Machine-learning estimates, not calculations

monoclinic HfO2 [P21/c], Ba on Hf's site next to interstitial N by ML-DFT-HSE06 (remark: shallow levels aren't counted) -> (3-/5-) CTL above the VBM 4.17 eV